CdInPSe (space group No. 4) was studied in ML-r²SCAN, where its rigidity modulus equals 22.5 GPa.

SrV2Pb2O8 (space group C2221) (at 300 K) was studied in ML-r²SCAN, where its lattice contribution to thermal conductivity in the isotopically pure limit equals 0.89 W/m·K.